formula; symmetry; method; result
Sr3MgZn2Ni3As5; P2/m; ML-r²SCAN, quasi-harmonic to first order; mean linear thermal expansion at 300 K by r2SCAN 14.9 10⁻⁶/K
Rh2Al9; P21/c; ML-r²SCAN, quasi-harmonic to first order; mean linear thermal expansion at 300 K by r2SCAN 10.2 10⁻⁶/K
KNa4Zn4(AsO4)4F; I-4; ML-r²SCAN, quasi-harmonic to first order; mean linear thermal expansion at 300 K by r2SCAN 12.7 10⁻⁶/K
Rb3Nb7Ge2O21; I-42m; ML-r²SCAN, quasi-harmonic to first order; mean linear thermal expansion at 300 K by r2SCAN 5.9 10⁻⁶/K
GdYO3; R-3c; ML-r²SCAN, quasi-harmonic to first order; mean linear thermal expansion at 300 K by r2SCAN 5.4 10⁻⁶/K
Nb24As17S10; Cm; ML-r²SCAN+rVV10; mean linear thermal expansion at 300 K 7.8 ppm/K
magnesium silicon arsenide (MgSiAs2); I-42d; ML-r2SCAN; mean linear thermal expansion at 300 K 5.0 ppm/K
BiMg2Ni9; R-3m; ML-r²SCAN, quasi-harmonic to first order; mean linear thermal expansion at 300 K by r2SCAN 12.9 10⁻⁶/K